These calculated values have been blurred a little, so none is exact

[approximate r2SCAN] GeO2 in P42/mnm, interstitially diffusing Cu, q = +2, rutile, unpaired electrons: 1: kinetic barrier to long-range diffusion (along [0 0 1]) = 0.2 eV
[approximate HSE06] polar orthorhombic HfO2, Sc(Hf) diffusing via V(Hf) with charge -5 (remark: The guest and the vacancy have formal charges of one sign, so they may repel, and be kept together only by the definition; The r2SCAN search in 96 sites also met a path whose top is at only about 2.2 eV): energy barrier for diffusion (excluding formation) (along [0 0 1]) = 3.03 eV
[approximate HSE06] Y3Al5O12, interstitial Si atom with charge +4, garnet: rate-limiting migration barrier (in all three dimensions) = 1.73 eV
[approximate r2SCAN] SiO2 in P3221, N on the O site paired with a O vacancy in charge state +1, α-quartz (remark: r2SCAN's barrier changed by -0.33 eV from the smaller supercell to the larger, so it may not be converged in the cell's size; In r2SCAN a form with the empty site further from the guest, or the host further rearranged, lies up to 1.1 eV below the lowest compact form; The r2SCAN search in 72 sites also met a path whose top is at only about 3.4 eV): energy barrier for diffusion (excluding formation) (in all three dimensions) = 4.18 eV
[approximate r2SCAN] In2O3 in Ia-3, interstitial Sn diffusion, bixbyite, charge +4 (remark: In r2SCAN a form with the displaced host atom further from the guest, or the host further rearranged, lies up to 0.9 eV below the lowest compact form; The r2SCAN search in 320 sites also met a path whose top is at only about 1.4 eV; The lowest form's or the saddle's largest moves, in the smaller cell and then in HSE06, add up to over 0.8 Å, so HSE06's value is less sure): rate-limiting migration barrier (in all three dimensions) = 1.74 eV
[approximate r2SCAN] zinc-blende GaP, Be(Ga) diffusing via V(Ga) carrying total charge -4 (remark: The guest and the vacancy have formal charges of one sign, so they may repel, and be kept together only by the definition): migration barrier (in all three dimensions) = 2.13 eV
[approximate r2SCAN] TiC in Fm-3m, Ge(Ti) diffusing via V(Ti), rock-salt (remark: The search reached its limit of time before it had tried every likely hop, so a lower path is likelier than usual; The C atoms round a vacancy of Ti can bond to each other in many ways, of which a search meets only some): long-range migration barrier (in all three dimensions) = 3.74 eV
[approximate r2SCAN] silicon, Zr in interstitial configuration, q = 0, unpaired electrons: 2 (remark: At the lowest form or the saddle a carrier is only weakly bound, and spreads over much of the supercell): migration barrier (in all three dimensions) = 1.87 eV
[approximate r2SCAN] ZnS in F-43m, Cl migration by the interstitial mechanism, zinc-blende, charge +1: migration barrier (in all three dimensions) = 0.66 eV
[approximate r2SCAN] InP, Sn in interstitial configuration [0], zinc-blende: migration barrier (in all three dimensions) = 0.84 eV
[approximate r2SCAN] La2O3 in P-3m1, mobile interstitial He in the 0 charge state, hexagonal (remark: The lowest form's or the saddle's largest moves, in the smaller cell and then in HSE06, add up to over 0.8 Å, so HSE06's value is less sure): migration enthalpy (within the (0 0 1) plane) = 1.72 eV
[approximate r2SCAN] HfSiO4 in I41/amd, interstitial palladium diffusion, zircon-type, charge +2: long-range migration barrier (along [0 0 1]) = 0.76 eV